Estimated by a model fitted to DFT

Formula; Functional; Remark; Work of separation W_sep [J m⁻²]
Fd-3m LiGa(110) on P4mm PbTiO3(100); ML-predicted r²SCAN+rVV10; this method failed a lab check: work of separation; 1.2
W2C(010) on top of AlAsO4(01-12); ML-predicted r²SCAN+rVV10; this method failed a lab check: work of separation; 2.8
BaNb4O6(001) on top of GaAs(110); ML-predicted r²SCAN+rVV10; this method failed a lab check: work of separation; 0.7
NbB2(10-11) on top of Mg2Sn(111); ML-predicted r²SCAN+rVV10; this method failed a lab check: work of separation; 1.4
V8N(110) on top of cubic CdS(110); ML-predicted r²SCAN+rVV10; this method failed a lab check: work of separation; 2.6
K2Se3(100) on top of AuBr(001); ML-predicted r²SCAN+rVV10; -; 0.2
Pm-3m MgAu(100) on P-6m2 TaN(11-20); ML-predicted r²SCAN+rVV10; -; 2.5
VTc(111) on top of cubic GeTe(111); ML-predicted r²SCAN+rVV10; this method failed a lab check: work of separation; 3.3
Ru(10-10) on top of Ca3BN3(110); ML-predicted r²SCAN+rVV10; this method failed a lab check: work of separation; 2.6
In2O3(110) on top of cubic HfO2(110); ML-predicted r²SCAN+rVV10; -; 3
W(110) bonded to VB(111) (CrB type); ML-predicted r²SCAN+rVV10; this method has passed no lab check, and failed one on pairs that react; 5.5
Ba(110) bonded to CaTiO3(100) (orthorhombic perovskite type); ML-predicted r²SCAN+rVV10; this method failed a lab check: a work of adhesion's change between two substrates; 1
Cmcm TaB(111) on R-3m AgScO2(01-12); ML-predicted r²SCAN+rVV10; this method failed a lab check: work of separation; 2
WSi2(001) on top of CaMg2Sb2(0001); ML-predicted r²SCAN+rVV10; this method failed a lab check: work of separation; 1.3
Pnma Co2Si(100) on Fm-3m Ca(100); ML-predicted r²SCAN+rVV10; -; 2.7
V3Ge(110) on top of RbLaO2(10-14); ML-predicted r²SCAN+rVV10; this method failed a lab check: work of separation; 1.7
Rb2PtS2(011) on top of Cu3AsS4(010); ML-predicted r²SCAN+rVV10; -; 0.4
InGaP2(100) [zincblende (110)] on top of GaP(100); ML-predicted r²SCAN+rVV10; -; 1
NbAs(103) on top of MoC(10-10); ML-predicted r²SCAN+rVV10; -; 2.4
RuAl(110) bonded to SnO2-terminated BaSnO3(001) (cubic perovskite type); ML-predicted r²SCAN+rVV10; this method failed a lab check: a work of adhesion's change between two substrates; 2.2
MgF2(110) on top of LiZnN(110); ML-predicted r²SCAN+rVV10; -; 0.6
TbMg(111) on top of Al(111); ML-predicted r²SCAN+rVV10; -; 2.1
Mo(110) bonded to YB6(111) (calcium hexaboride type); ML-predicted r²SCAN+rVV10; this method has passed no lab check, and failed one on pairs that react; 3.6
Pt(111) on top of ErNiSb(110); ML-predicted r²SCAN+rVV10; this method failed a lab check: work of separation; 3.5